Estimated by a model fitted to DFT

- B3 AlSb (110) with a tetragonal Mo3B2 (201) overlayer: surrogate r²SCAN+rVV10 (remark: this method failed a lab check: work of separation) work of separation per unit area 2.16 J/m²
- Cr (110) in contact with rutile-structured RuO2 (101): surrogate r²SCAN+rVV10 (remark: this method has passed no lab check, and failed one on pairs that react) interface separation energy 4.46 J/m²
- cubic Na2S (111) with a cubic LaSn3 (111) overlayer: surrogate r²SCAN+rVV10 (remark: this method failed a lab check: work of separation) work of separation per unit area 0.33 J/m²
- orthorhombic Ge2ON2 (100) with a rhombohedral BaSiF6 (11-20) overlayer: surrogate r²SCAN+rVV10 work of separation per unit area 0.77 J/m²
- cubic MgAg (110) with a hexagonal Ti (0001) overlayer: surrogate r²SCAN+rVV10 work of separation per unit area 2.84 J/m²
- cubic GaAs (110) with a hexagonal Co (10-10) overlayer: surrogate r²SCAN+rVV10 (remark: this method failed a lab check: work of separation) work of separation per unit area 2.11 J/m²
- orthorhombic CoB (110) with a cubic CoGa (110) overlayer: surrogate r²SCAN+rVV10 work of separation per unit area 3.92 J/m²
- Mg(0001) on SiO2(0001) (quartz structure): surrogate r²SCAN+rVV10 (remark: this method failed a lab check: a work of adhesion's change between two substrates) interface separation energy 0.19 J/m²
- orthorhombic K2Se3 (110) with an orthorhombic ZrSi (001) overlayer: surrogate r²SCAN+rVV10 (remark: this method failed a lab check: work of separation) work of separation per unit area 1.3 J/m²
- tetragonal ZnGeP2 (100) with an orthorhombic V2B3 (010) overlayer: surrogate r²SCAN+rVV10 (remark: this method failed a lab check: work of separation) work of separation per unit area 2.82 J/m²
- tetragonal Nb3B2 (100) with a hexagonal Ru (0001) overlayer: surrogate r²SCAN+rVV10 work of separation per unit area 5.46 J/m²
- Fd-3m YPt2(110) on Fd-3m Bi2Sn2O7(110): surrogate r²SCAN+rVV10 (remark: this method failed a lab check: work of separation) work of separation per unit area 2.12 J/m²
- tetragonal GeO2 (100) with a NaCl-type GdSb (100) overlayer: surrogate r²SCAN+rVV10 (remark: this method failed a lab check: work of separation) work of separation per unit area 1.26 J/m²
- monoclinic CuNbO3 (110) with a wurtzite CuI (10-10) overlayer: surrogate r²SCAN+rVV10 work of separation per unit area 0.45 J/m²
- tetragonal TiSb2 (112) with a hexagonal SrAg5 (11-21) overlayer: surrogate r²SCAN+rVV10 work of separation per unit area 1.76 J/m²
- F-43m AlSb(110) on Pm-3m RbCaF3(100): surrogate r²SCAN+rVV10 work of separation per unit area 0.57 J/m²